In place of calculations or measurements, all entries below give a machine-learned model's estimate of what the named method would yield. Some random noise has been added.

At the surrogate DFT (r2SCAN) level, the segregation energy for the Ti_i defect at the boundary between Ge(111) and a film of TaPd3 (relaxed from COD 1523443) (remark: an idealized interface) is -2.4 eV.
For Ta(110) on GaN(10-10) with a sheet density of 3.0e14 F atoms per cm² trapped beneath the film (remark: not checked against measurements), we find the surrogate DFT (r2SCAN) relaxed separation work (lower of the values for leaving the impurity on the film or on the substrate) to be 1.7 J/m².
For the Bi(0001)/La2O3(0001) interface after the addition of 10.8 Mg atoms per square nanometre (remark: this method failed a lab check: a work of adhesion's change between two substrates), surrogate r2SCAN+rVV10 gives the work of separation (relaxed, with the impurity staying on whichever surface gives the lower energy) as 0.95 J/m².
We report the surrogate hybrid DFT (HSE06) association energy (energy released on pairing) for neutral pair from neutral constituents for Al on Ge's site next to interstitial B in diamond-cubic Ge (Fd-3m) as 0.72 eV.
For the binding energy of the complex (positive = bound) for neutral defects of a substitutional ruthenium impurity complexed with interstitial tungsten (Ru_C–W_i) in carbon (Fd-3m), surrogate hybrid DFT (HSE06) yields 3.6 eV.
We report the surrogate hybrid DFT (HSE06) binding energy (positive if they attract) (between neutral defects) for the (As_N–S_i) defect complex in zinc-blende boron nitride as 2.64 eV.
The value we adopt for the surrogate r2SCAN+rVV10 interfacial work of separation (both surfaces relaxed, impurity retained by the one that binds it more strongly) of the Pb(001)/Pd2Si(10-11) junction incorporating 0.43 ML of Ti (remark: this method has passed no lab check, and failed one on pairs that react) is 1.8 J/m².
Within the surrogate hybrid DFT (HSE06) approximation, the binding energy of the complex for neutral defects (positive if bound) for the H interstitial paired with the Zr interstitial in zinc-blende Si0.5Ge0.5 (alloy in an ordered configuration) takes the value 1.66 eV.
Using surrogate DFT (r2SCAN), we find that the relaxed film-substrate work of separation for the Pt(001)/GaPO4(01-12) interface after the addition of 0.18 ML of Ti (remark: not checked against measurements) is about 1.33 J/m².
Turning to the Mn interstitial trapped by the dopant-decorated vacancy S2V in Si-I, the surrogate hybrid DFT (HSE06) sequential binding energy (energy with which the preformed neutral cluster holds one further neutral interstitial) amounts to about 1.9 eV.
The dopant segregation energy that surrogate DFT (r2SCAN) assigns to N at a site normally held by Si in the interfacial region of TiSi/SiGe(100) (remark: an idealized interface) is -2.96 eV.
Entry for the Sr_Hf-As_Zr associate in HfZrO4 (HZO) (Pc, no. 7, ordered alloy phase): surrogate hybrid DFT (HSE06) binding energy (positive if they attract) (between neutral defects) = about 5.15 eV.
We report the surrogate hybrid DFT (HSE06) trapping energy (energy released when the neutral cluster binds one more neutral interstitial) for an extra Mo atom between lattice sites held at a monovacancy with three Te substituted in its first shell in diamond-cubic Ge (Fd-3m) as 1.43 eV.
In the surrogate r2SCAN+rVV10 description of the Cd(0001)/B-terminated ZrB2(0001) boundary decorated with 11.5 atoms of F per square nanometre (remark: this method has passed no lab check, and failed one on pairs that react), the work of separation after relaxation is 1.7 J/m².
If surrogate DFT (r2SCAN) is used for Ca(111) on Al-terminated Ti2AlC(0001) with H at a coverage of 3/4 ML trapped beneath the film (remark: not checked against measurements), the resulting relaxed work of separation (cost per unit area of detaching the film, with the impurity on the more favourable face) is 1.2 J/m².
